Within ML-r²SCAN+rVV10 with HSE06 band edges, a lutetium (0001)/disilicon dinitride oxide (100) stack (remark: this method failed a lab check) is found to have an n-type barrier height of 3.00 eV.